Estimates, from a fitted model

For each compound: ML-estimated lattice constant [Angstrom]; ML-estimated energy of formation [eV per atom]
Sr1.92Ba0.08MnGaO5.5 (space group P4/mmm, No. 123) 4.296, -2.59
Sc2YClO4 (space group P4/mmm, No. 123) 4.289, -3.69
MgYFeO4 (space group I4/mmm, No. 139) 5.469, -2.90
ZrCu2.83Ag2.17 (space group F-43m, No. 216) 6.81, -0.09
Hf0.6Mo1.4P (space group P-62m, No. 189) 8.11, -0.76
Ti0.288Hf0.672V0.21Cr1.83 (space group Fd-3m) 8.47, -0.06
Li2NaBi (space group F-43m, No. 216) 7.02, -0.58
K2AlPb (space group F-43m, No. 216) 8.61, -0.21
Cu3Cr2Si3O12 (space group Ia-3d) 11.06, -2.28
Si0.78Ge0.22 (space group Fd-3m) 5.536, -0.06
Mg2NiCuO4 (space group Fm-3m) 4.339, -2.06
Sr2CaO2I2 (space group I4/mmm, No. 139) 4.319, -2.71
FeAl2Cr3S8 (space group R3m, No. 160) 8.10, -1.00
LiNdS2 (space group I41/amd, No. 141) 4.951, -2.06
B4.182Si0.04C (space group R-3m, No. 166) 6.066, -0.12
Ca2LiHfI3N2 (space group Fd-3m, No. 227) 7.76, -1.57